Predictions of a model fitted to DFT (not first-principles results).

Ag2W2O7 (P-1), N on O's site by ML-r²SCAN with HSE06 band edges (remark: further charges may be stable) -> transition level below conduction band (0/-1) 2.16 eV